This document contains no calculations or measurements, only machine-learned estimates of what each named method would give. Some random noise has been added.

Q: What is the ML-estimated HSE06 complex binding energy (sum of the two neutral formation energies minus that of the neutral pair) for an interstitial vanadium atom as a nearest neighbour of one Ni atom in place of a host Ge atom in SiGe (F-43m)? A: 1.94 eV.
For a single vanadium interstitial as a nearest neighbour of a single Cr atom replacing Si in silicon, the ML-estimated HSE06 pair stabilization energy (energy saved by combining two neutral defects into a neutral complex) is about 2.8 eV.
The ML-estimated r2SCAN+rVV10 functional places the work of separation (relaxed separated slabs minus the joined interface, per unit area, with the impurity on its preferred side) for the NiAl(110)/CoSi2(110) (fluorite structure) boundary decorated with 9.2e14 F atoms per square centimetre (remark: this method has passed no lab check, and failed one on pairs that react) at 0.5 J/m2.
When Ti at an interstitial site at the plane of contact between K (bcc) and SiGe(110) (remark: an idealized interface) is treated with ML-estimated r2SCAN, the dopant segregation energy is about -1.8 eV.
ML-estimated r2SCAN interface segregation energy (lowest-energy interface site minus semiconductor bulk site) for Ga on Si(111) with the Te-on-Si substitution at the interface (remark: an idealized interface): about -2.3 eV.
The ML-estimated r2SCAN prediction for the segregation energy per atom (most stable interface position minus a position inside the semiconductor) of P at a site normally held by Si placed at the Ba-on-Si(001) interface (remark: an idealized interface) is -0.94 eV.
With the ML-estimated HSE06 functional, the neutral complex binding energy for a complex of Nb on the Al sublattice and substitutional Se on the As site at nearest-neighbour separation in zinc-blende AlAs works out to 0.3 eV.
For reference, the ML-estimated r2SCAN relaxed work of separation for TiN(001) on TaN-ended ε-Fe2N-type Ta2N(11-21) with 9.8e14 Cr atoms per square centimetre trapped beneath the film (remark: not checked against measurements) is about 3.24 J/m².
The table lists the ML-estimated r2SCAN segregation energy (minimum dopant energy over interface sites minus its energy within the semiconductor) for the N-on-Si substitution sitting between the NiGe (MnP type) film and the SiGe(110) surface (remark: an idealized interface) as -2.4 eV.
We report the ML-estimated r2SCAN interfacial work of separation for In(101) bonded to RuSi(110) (caesium chloride structure) with 1.4e15 Cr atoms per square centimetre in between (remark: not checked against measurements) as about 3.1 J/m2.
We consider interstitial S paired with substitutional Na on the Cd site at nearest-neighbour distance in CdTe (F-43m), for which the ML-estimated HSE06 neutral-state binding energy is 0.48 eV.
Question: For an overlayer of Hf(0001) on Hf-ended HfB2(0001) (aluminium diboride structure) with 1.2e15 atoms/cm² of O at the buried interface (remark: not checked against measurements), what is the relaxed interfacial work of separation in ML-estimated r2SCAN? Answer: 2.14 J/m2.
